Surrogate-model predictions

At the ML-HSE06 level, magnesium replacing a zirconium atom next to tungsten replacing a zirconium atom in Hf0.5Zr0.5O2 in hafnia's polar orthorhombic form, with Hf and Zr in alternate (001) planes shows a binding energy associated with Mg_Zr(-2) + W_Zr(-3) → Mg_Zr–W_Zr(-5) of -0.65 eV. At the estimated HSE06 level, the Sc_Hf-Ni_i pair in monoclinic HfO2 shows a pair binding energy (Sc_Hf(-1) + Ni_i(0) → Sc_Hf–Ni_i(-1)) of 0.32 eV. According to ML-HSE06, phosphorus substituting for tellurium paired with a Ti_Zn substitution in zinc-blende ZnTe has a fixed-charge binding energy (q = 0) of 0.56 eV. At the ML-estimated HSE06 level, the Mg_Ge substitutional defect adjacent to Sb at a site normally held by Ge in diamond-cubic Ge (Fd-3m) shows a binding energy (positive if they attract) (between neutral defects) of 1.56 eV. At the ML-estimated HSE06 level, a nearest-neighbor pair of substitutional C on the O sublattice and substitutional Ag on the Zn sublattice in wurtzite ZnO (P63mc) shows a charge-conserving binding energy for Ag_Zn(-1) + C_O(0) → Ag_Zn–C_O(-1) of 0.36 eV. According to ML-estimated HSE06, Ca at a site normally held by Zn and Br at a site normally held by O side by side in InGaZnO4 (P2/m) (an ordered alloy) has a binding energy (positive if they attract) (between neutral defects) of 0.07 eV. According to estimated HSE06, interstitial Fe beside Sr replacing an Y atom in bixbyite Y2O3 has a binding energy of the pair in charge state +1 of 0.8 eV. At the ML-estimated HSE06 level, a single Ga atom replacing Ti and substitutional Ca on the Ti site side by side in rutile TiO2 shows a charge-conserving binding energy for Ca_Ti(0) + Ga_Ti(0) → Ca_Ti–Ga_Ti(0) of 0.57 eV. At the ML-estimated HSE06 level, Mo replacing an Al atom paired with Zr replacing an Al atom in wurtzite AlN shows a fixed-charge binding energy (q = +3) of -0.92 eV. According to ML-estimated HSE06, a complex of a single Sc atom replacing B and Li at a site normally held by B at nearest-neighbour separation in h-BN (P63/mmc) has a binding energy for E_F pinned at the conduction band's bottom of 0.18 eV. According to estimated HSE06, Be at a site normally held by Ga adjacent to In at a site normally held by Ga in zinc-blende GaP has an equilibrium binding energy at mid-gap of 0.05 eV. According to ML-HSE06, Ag on Ge's site next to interstitial H in SiGe, ordered as zinc blende (the real alloy is random) has a binding energy of the pair in charge state -2 of 0.65 eV. At the ML-predicted HSE06 level, the 1NN complex of an empty Ga lattice site with substitutional Hf on the Ga site in zinc-blende GaAs (F-43m) shows a binding energy with pair and constituents neutral of 1.64 eV. At the surrogate HSE06 level, the H_i defect as a nearest neighbour of interstitial Cu in silicon shows a pair binding energy at total charge +2 of -0.21 eV. According to ML-estimated HSE06, a Cd_Ge substitution beside Br in place of one O atom in rutile GeO2 has a binding energy (positive if they attract) (Br_O(+2) + Cd_Ge(+1) → Br_O–Cd_Ge(+3)) of 1.2 eV. At the ML-estimated HSE06 level, the Al_Sn-S_O complex in rutile SnO2 (P42/mnm) shows a binding energy (positive if they attract) (Al_Sn(-1) + S_O(0) → Al_Sn–S_O(-1)) of 0.34 eV. According to surrogate HSE06, a nearest-neighbor pair of a Fe_i interstitial and a missing C atom in 3C-SiC has a binding energy (positive if they attract) (Fermi level at the valence band's top) of -0.07 eV. At the ML-estimated HSE06 level, a complex of a C_S substitution and Sn at a Mo site in bulk 2H-MoS2 shows a binding energy of the complex formed via C_S(0) + Sn_Mo(-1) → C_S–Sn_Mo(-1) of 0.61 eV. At the estimated HSE06 level, Sr on Al's site next to Y on Al's site in θ-Al2O3 shows a complex binding energy, Sr_Al(+1) + Y_Al(0) → Sr_Al–Y_Al(+1) of 0.24 eV. At the surrogate HSE06 level, Zn on Sc's site next to interstitial Co in cubic Sc2O3 shows a binding energy (positive if they attract) (Zn_Sc(-1) + Co_i(-1) → Zn_Sc–Co_i(-2)) of 0.76 eV. At the ML-estimated HSE06 level, Sn at an Al site paired with the La vacancy in rhombohedral LaAlO3 (R-3c) shows a pair binding energy for a Fermi level at mid-gap of 0.56 eV. At the estimated HSE06 level, a nearest-neighbor pair of a Sb atom occupying a Ga site and a S atom occupying a N site in wurtzite GaN shows a binding energy (positive if they attract) (S_N(+1) + Sb_Ga(+2) → S_N–Sb_Ga(+3)) of -1.43 eV. At the ML-HSE06 level, B on Ga's site next to interstitial Co in zinc-blende GaSb shows a binding energy at E_F = mid-gap of 0.05 eV. At the ML-estimated HSE06 level, Ca on Mg's site next to Sc on Mg's site in B1 MgO shows a binding energy (positive if they attract) (between neutral defects) of 0.05 eV. According to ML-predicted HSE06, a Li_i interstitial beside a B_Si substitution in β-Si3N4 has a binding energy (positive if they attract) (between neutral defects) of 5.48 eV. At the ML-HSE06 level, Zr substituting for Ga in the first coordination shell of As substituting for O in β-Ga2O3 shows a binding energy (positive if they attract) (As_O(0) + Zr_Ga(+1) → As_O–Zr_Ga(+1)) of -0.25 eV. At the ML-HSE06 level, Ga on C's site next to O on C's site in diamond shows a binding energy (positive if they attract) (Ga_C(-1) + O_C(-1) → Ga_C–O_C(-2)) of 2.52 eV. At the ML-estimated HSE06 level, Cu at an interstitial site in the first coordination shell of Fe on the Zr sublattice in ZrSiO4 (I41/amd) shows a charge-conserving binding energy for Fe_Zr(-2) + Cu_i(0) → Fe_Zr–Cu_i(-2) of 1.07 eV. According to ML-HSE06, the C_O-Cr_i complex in bixbyite In2O3 (Ia-3) has a binding energy (positive if they attract) (between neutral defects) of 1.73 eV. At the surrogate HSE06 level, Cd on the Si site paired with a H_i interstitial in alpha-quartz SiO2 (P3221) shows a binding energy with the Fermi level at mid-gap of 3.45 eV. According to ML-HSE06, barium on the silicon site next to an Y_Hf substitution in HfSiO4 (I41/amd) has a binding energy for all-neutral constituents of 1.35 eV. At the surrogate HSE06 level, the nearest-neighbour pair of one Na atom in an interstitial position and F substituting for O in hexagonal La2O3 shows a binding energy at E_F = the conduction band's bottom of 0.39 eV.